A fitted model's guesses for possibly hypothetical materials (not simulated directly)

With ML-r2SCAN+rVV10 with HSE06 band edges, we obtain for the aluminum (100)/zinc gallium telluride (100) interface (remark: this method failed a lab check) an n-type Schottky barrier height of 0.94 eV. With ML-r2SCAN, we obtain for ScRhSn$_2$ (P2$_1$/m) a Drude plasma frequency of 3.45 eV.